Machine-learning estimates, not calculations

{"compound": "P4/mbm Hf3Si2(111) on Fm-3m Cu(111)", "method": "estimated r2SCAN+rVV10", "work of separation per unit area [J/m2]": 3.22}
{"compound": "F-43m AlAs(110) on I4/mmm K2HgO2(001)", "method": "estimated r2SCAN+rVV10", "work of separation per unit area [J/m2]": 0.31}
{"compound": "P63/mmc Co(0001) on Pnma YCuS2(001)", "method": "estimated r2SCAN+rVV10", "remark": "this method failed a lab check: work of separation", "work of separation per unit area [J/m2]": 1.51}
{"compound": "CuZn(110) on Ta2C(0001) (anti-CdI2 structure)", "method": "estimated r2SCAN+rVV10", "remark": "this method has passed no lab check, and failed one on pairs that react", "interface separation energy [J/m2]": 4.08}
{"compound": "I4/mmm TiAl3(101) on Pm-3m Ca3SnO(100)", "method": "estimated r2SCAN+rVV10", "remark": "this method failed a lab check: work of separation", "work of separation per unit area [J/m2]": 1.24}
{"compound": "Rh(111) in contact with diamond-type C(001)", "method": "estimated r2SCAN+rVV10", "remark": "this method failed its lab check", "interface separation energy [J/m2]": 3.93}
{"compound": "Zr2Si(101) on BaH2(001)", "method": "estimated r2SCAN+rVV10", "remark": "this method failed a lab check: work of separation", "work of separation per unit area [J/m2]": 1.44}
{"compound": "SrHg(100) on NbC(100)", "method": "estimated r2SCAN+rVV10", "work of separation per unit area [J/m2]": 1.52}